The following values are all machine-learning estimates of the named functional's results, rather than calculations or measurements. Some random noise has been added.

Our ML-r2SCAN estimate of the dopant segregation energy (positive if the dopant prefers the semiconductor interior to every interface site) for a single niobium interstitial placed at the V₃Si-on-Si(110) interface (remark: an idealized interface) is -2.0 eV.
Next is the Cu_i defect at the interface between TaRh₃ and Si(110) (remark: an idealized interface), where ML-r2SCAN puts the segregation energy (minimum dopant energy over interface sites minus its energy within the semiconductor) at -1.4 eV.
The short answer is that the ML-r2SCAN solute segregation energy (energy with the dopant at its preferred interface site less that with it in the semiconductor) for the Cu_i defect at the interface of Ge(001) with an overlayer of TaCr₂ (remark: an idealized interface) is -1.55 eV.
System: the Nb₂Se₃/Si(110) heterointerface hosting tantalum at an interstitial site (remark: an idealized interface); functional: ML-r2SCAN; energy of segregation (dopant at the optimal interface site minus dopant in the semiconductor): about -0.9 eV.
According to ML-r2SCAN, the interface segregation energy for the Co_i defect at the interface between V₃Pt and Si(111) (remark: an idealized interface) equals about -1.96 eV.
Entry for the Ni_i defect at the junction of YPt₂ and Si(110) (remark: an idealized interface): ML-r2SCAN interfacial dopant segregation energy = -1.4 eV.
The segregation energy for hydrogen at an interstitial site at the plane of contact between V₃Ge and Si(001) (remark: an idealized interface), according to ML-r2SCAN, is -0.7 eV.
